Estimates, from a fitted model

compound | ML-estimated fundamental gap [eV]
KS5Sc6Se5: 1.60
Li3InP2: 1.84
Ga<sub>2</sub>O<sub>2.85</sub>S<sub>0.15</sub>: 4.56
Ag<sub>2</sub>MoSe<sub>4</sub>: 1.35
NiN3: 2.09
Mn<sub>0.1</sub>Cr<sub>0.9</sub>Cl<sub>3</sub>: 2.01
Rb2Tl3Sb3Se7: 1.39
H<sub>6</sub>PdC<sub>4</sub>S<sub>6</sub>: 2.36
Cs<sub>2</sub>TeBr<sub>0.3</sub>Cl<sub>5.7</sub>: 2.74
K<sub>1.98</sub>Tl<sub>0.02</sub>PdSe<sub>10</sub>: 1.51
PBi(SeO<sub>4</sub>)<sub>2</sub>: 3.85
GaCu<sub>0.5</sub>Se<sub>3</sub>: 1.44
SrMgSi<sub>2</sub>O<sub>5.64</sub>Ge<sub>0.36</sub>: 6.12
Sc2Se2O7: 5.02
La3NbB10O22: 4.80
Rb<sub>0.05</sub>Li<sub>0.95</sub>EuH<sub>3</sub>: 1.54
Ca<sub>0.97</sub>Ba<sub>0.03</sub>Te: 3.77
CdLiAs: 0.60
ScSbO<sub>4</sub>: 4.30
Cd<sub>3</sub>(O<sub>25</sub>C<sub>4</sub>)<sub>2</sub>: 4.12
Al<sub>0.12</sub>In<sub>0.88</sub>Sb (F-43m): 0.42
Ga<sub>1.16</sub>Sb<sub>0.84</sub>Te<sub>0.3</sub>: 0.73
GdAgCdP<sub>2</sub>: 0.97
CsRb<sub>2</sub>YF<sub>6</sub>: 9.51